WO3(N2O4) (space group Imm2), 300 K; ML-r2SCAN; κL (isotopically pure): 1.60 W m⁻¹ K⁻¹
Mg4OCl6 (space group P6_3mc), 300 K; ML-r2SCAN; κL (isotopically pure): 1.97 W m⁻¹ K⁻¹
cesium magnesium sulfide Cs2Mg2S3 (space group C2/m); ML-r2SCAN; isotopically pure average lattice thermal conductivity at 300 K (r2SCAN, BTE): 1.26 W m⁻¹ K⁻¹
YMg3AsP2 (space group P6_3mc); ML-r2SCAN+rVV10; isotopically pure average lattice thermal conductivity at 300 K (r2SCAN, BTE): 5.1 W m⁻¹ K⁻¹
LaAl3Te6 (space group P6422), at 300 K; ML-r2SCAN+rVV10; κL (isotopically pure): 1.13 W m⁻¹ K⁻¹
Ra3Ga2N4 (space group Pnna); ML-r2SCAN; isotopically pure average lattice thermal conductivity at 300 K (r2SCAN, BTE): 1.44 W m⁻¹ K⁻¹
Ca2SnGeTe4 (space group P2/m); ML-r2SCAN+rVV10; isotopically pure average lattice thermal conductivity at 300 K (r2SCAN, BTE): 1.45 W m⁻¹ K⁻¹
Ba4ZrSb4 (space group P-1); ML-r2SCAN; isotopically pure average lattice thermal conductivity at 300 K (r2SCAN, BTE): 0.70 W m⁻¹ K⁻¹
C13H15IO4 (space group P1); ML-r2SCAN+rVV10; isotopically pure average lattice thermal conductivity at 300 K (r2SCAN, BTE): 1.27 W m⁻¹ K⁻¹
AgPIn2Te4 (space group I-4); ML-r2SCAN; isotopically pure average lattice thermal conductivity at 300 K (r2SCAN, BTE): 1.29 W m⁻¹ K⁻¹
Mg3N2 (magnesium nitride) (space group Ia-3), 300 K; ML-r2SCAN; κL (isotopically pure): 15.7 W m⁻¹ K⁻¹
Na2CdSiS4 (space group Pmn2_1); ML-r2SCAN; isotopically pure average lattice thermal conductivity at 300 K (r2SCAN, BTE): 1.65 W m⁻¹ K⁻¹